Surrogate-model predictions

Calculations on a Cs(111)/TiTc(111) junction with surrogate r²SCAN+rVV10 yield a separation work of 1 J/m2.
With surrogate r²SCAN+rVV10, we obtain for P-62m TaN(10-10) on P42/mnm RuO2(101) a separation work of 3.7 J/m2.
With surrogate r²SCAN+rVV10, we obtain for Pm-3m Ti3AlN(100) on P-4m2 AlGaAs2(001) [zincblende (100)] (remark: this method failed a lab check: work of separation) a separation work of 2.2 J/m2.
With surrogate r²SCAN+rVV10, we obtain for a Cu<sub>2</sub>HgSiSe<sub>4</sub>(010)/MgAl<sub>2</sub>Se<sub>4</sub>(0001) junction a separation work of 0.3 J/m2.
With surrogate r²SCAN+rVV10, we obtain for a TiSi(110)/TaNi<sub>3</sub>(010) junction a separation work of 4.4 J/m2.
With surrogate r²SCAN+rVV10, we obtain for a Sb<sub>2</sub>S<sub>3</sub>(101)/Cu<sub>2</sub>SnS<sub>3</sub>(010) junction a separation work of 0.4 J/m2.
With surrogate r²SCAN+rVV10, we obtain for a Ti<sub>2</sub>AlC(0001)/MoP(10-10) junction a separation work of 4.7 J/m2.
With surrogate r²SCAN+rVV10, we obtain for a TiSb<sub>2</sub>(101)/KN<sub>3</sub>(100) junction (remark: this method failed a lab check: work of separation) a separation work of 0.5 J/m2.
With surrogate r²SCAN+rVV10, we obtain for P-3m1 SiTe2(10-10) on Pnma Ir2Si(100) a separation work of 2.7 J/m2.
With surrogate r²SCAN+rVV10, we obtain for an Y<sub>2</sub>BiO<sub>2</sub>(001)/Nb<sub>5</sub>Si<sub>3</sub>(110) junction a separation work of 2.6 J/m2.
With surrogate r²SCAN+rVV10, we obtain for a Ti<sub>5</sub>Al<sub>2</sub>C<sub>3</sub>(0001)/LaRu<sub>2</sub>(110) junction a separation work of 4.1 J/m2.
Calculations on P42/mnm IrO2(100) on P-31c Ti3O(0001) with surrogate r²SCAN+rVV10 yield a separation work of 7.1 J/m2.
With surrogate r²SCAN+rVV10, we obtain for Im-3m W(100) on Pm-3m TmIn3(110) a separation work of 3.3 J/m2.
With surrogate r²SCAN+rVV10, we obtain for a tetragonal MoO<sub>2</sub>(100)/NdPt<sub>2</sub>(110) junction a separation work of 2.1 J/m2.
With surrogate r²SCAN+rVV10, we obtain for the Bi(0001)–BaO-terminated BaSnO<sub>3</sub>(001) (cubic perovskite type) interface (remark: this method failed a lab check: a work of adhesion's change between two substrates) an ideal work of separation (W<sub>sep</sub>) of 0.4 J/m2.
Calculations on a Sr<sub>2</sub>SnS<sub>4</sub>(010)/tetragonal BaTiO<sub>3</sub>(110) junction with surrogate r²SCAN+rVV10 yield a separation work of 1.1 J/m2.
With surrogate r²SCAN+rVV10, we obtain for a Nb<sub>5</sub>B<sub>6</sub>(010)/ScRh<sub>3</sub>(110) junction a separation work of 5.1 J/m2.
With surrogate r²SCAN+rVV10, we obtain for Fm-3m ScS(100) on R-3m KDyS2(10-14) (remark: this method failed a lab check: work of separation) a separation work of 0.6 J/m2.
With surrogate r²SCAN+rVV10, we obtain for an Ir<sub>3</sub>Si<sub>4</sub>(100)/perovskite CaSnO<sub>3</sub>(010) junction (remark: this method failed a lab check: work of separation) a separation work of 2.8 J/m2.
With surrogate r²SCAN+rVV10, we obtain for a CaGeN<sub>2</sub>(110)/Bi<sub>2</sub>O<sub>2</sub>Te(101) junction a separation work of 0.8 J/m2.
With surrogate r²SCAN+rVV10, we obtain for a Ta<sub>3</sub>B<sub>2</sub>(111)/RbHoO<sub>2</sub>(10-11) junction (remark: this method failed a lab check: work of separation) a separation work of 1.7 J/m2.
Calculations on an AlB2-type YSi<sub>2</sub>(10-11)/Y<sub>4</sub>C<sub>5</sub>(100) junction with surrogate r²SCAN+rVV10 yield a separation work of 1.2 J/m2.
Calculations on a CuScS<sub>2</sub>(11-20)/MgF<sub>2</sub>(110) junction with surrogate r²SCAN+rVV10 yield a separation work of 1.1 J/m2.
Calculations on P4/mbm V3B2(201) on P6/mmm LaCu2(10-11) with surrogate r²SCAN+rVV10 yield a separation work of 3.2 J/m2.
With surrogate r²SCAN+rVV10, we obtain for Pm-3m MgAu(100) on Cmcm FeAl6(001) a separation work of 2.5 J/m2.
Calculations on Fm-3m Co2MnGe(100) on Pnma LaAsTe(001) with surrogate r²SCAN+rVV10 (remark: this method failed a lab check: work of separation) yield a separation work of 2.3 J/m2.
With surrogate r²SCAN+rVV10, we obtain for a HoTl(110)/Mg(10-10) junction a separation work of 1.6 J/m2.
With surrogate r²SCAN+rVV10, we obtain for P31c Si3N4(10-10) on Pnma YScO3(100) a separation work of 3 J/m2.
Calculations on a TiAl(110)/CsCl(100) junction with surrogate r²SCAN+rVV10 (remark: this method failed a lab check: work of separation) yield a separation work of 0.6 J/m2.
With surrogate r²SCAN+rVV10, we obtain for a LiZn(111)/TiGa<sub>3</sub>(112) junction a separation work of 1.6 J/m2.
With surrogate r²SCAN+rVV10, we obtain for the K(110)–Si-terminated RuSi(111) (caesium chloride type) interface (remark: this method has passed no lab check, and failed one on pairs that react) an ideal work of separation (W<sub>sep</sub>) of 1.3 J/m2.
Calculations on P42/mnm MoO2(100) on Fm-3m CoSi2(111) with surrogate r²SCAN+rVV10 yield a separation work of 1.6 J/m2.